Rough figures, taken from calculations and perturbed at random.

Result for a pair made of the N interstitial and Si replacing Hf (Nᵢ–Si_Hf) in monoclinic HfO₂ (P2₁/c), approximate DFT-HSE06 level, transition level below conduction band (+1/-1): about 3.01 eV.
Density functional theory with approximate r2SCAN+rVV10 with HSE06 band edges puts the electron barrier for P6₃/mmc Ti (10-10) on top of Pmn2₁ Cu₃PSe₄ (010) (remark: this method failed a lab check: a barrier's change between two metals on one substrate) at about 1.0 eV.
The approximate DFT-HSE06 number for the transition level above valence band (0/-1) of Pt on Si's site in diamond cubic Si (Fd-3m) is 1.1 eV.
The approximate HSE06 + SOC result for the hole barrier from the first layer into the second of the Ga₀.₉₃₇₅Al₀.₀₆₂₅As/AlAs₀.₈₁₂₅P₀.₁₂₅Sb₀.₀₆₂₅ interface on a (110) GaAs substrate is about 0.3 eV.
Question: For As migration by the interstitial mechanism in GeO2 (P42/mnm, rutile, charge +3), what is the upper bound on the migration barrier (in all three dimensions) in approximate DFT-r2SCAN? Answer: about 2.1 eV.
For Sb solute in W at 400 K, the free energy of segregation to grain boundaries expected from approximate DFT-r2SCAN is -1.84 eV.
In the case of Ga for Ge in plane 4 (site 3, with 1 Ge and 3 Si as neighbours) at a contact of amorphous Ti0.50(Si,Ge)0.50 on Si0.5Ge0.5, sample 2, the shift of the electron barrier from approximate r2SCAN (VASP, relaxed) is 0.5 eV.
